Surrogate-model predictions

With ML-predicted r²SCAN+rVV10, we obtain for Pm-3m LuPd(110) on Fm-3m HfC(100) an interfacial work of separation of 2.3 J/m2.